Machine-learning estimates, not calculations

[ML-estimated HSE06] θ-Al2O3 (C2/m), pair made of a Te atom occupying an O lattice site and a Mn atom occupying an Al lattice site (remark: shallow levels aren't counted): transition level (+3/+4) below E_c = 6.47 eV
[ML-predicted HSE06] wurtzite GaN, pair made of a Na interstitial and a Zn atom occupying a Ga lattice site: pair binding energy for neutral pair from neutral constituents (energy released on pairing) = 3.57 eV
[ML-predicted HSE06] O2 Zr1 (P21/c), interstitial Na diffusion, monoclinic, singly positive: migration barrier = 2.31 eV
[ML-predicted HSE06] bixbyite In2O3, pair made of a native O interstitial and an In vacancy (remark: shallow levels aren't counted): donor level (0/+1) above E_v = 1.52 eV
[estimated HSE06] monoclinic HfO2 (P21/c), pair made of a Ba atom occupying a Hf lattice site and a B atom occupying a Hf lattice site (remark: shallow levels aren't counted): acceptor level (-1/0) above E_v = 0.9 eV
[ML-estimated HSE06] wurtzite AlN, pair made of a Na interstitial and a C atom occupying an Al lattice site: pair binding energy for C_Al[-1] + Na_i[+1] ⇌ (C_Al-Na_i)[0] (energy released on pairing) = 1.87 eV
[surrogate HSE06] 4H-SiC (P63mc), Ga on Si's site next to interstitial Cl (remark: shallow levels aren't counted): transition level (-2/0) above E_v = 2.88 eV
[estimated HSE06] HfZrO4 (Pc), Cu on Zr's site next to interstitial Be, an ordered alloy: pair binding energy for Cu_Zr[-3] + Be_i[+2] ⇌ (Cu_Zr-Be_i)[-1] (energy released on pairing) = 2.34 eV
[ML-HSE06] monoclinic Ga2O3, pair made of a La atom occupying a Ga lattice site and a Ge atom occupying a Ga lattice site: pair binding energy for n-type limit, E_F = E_c (energy released on pairing) = 0.09 eV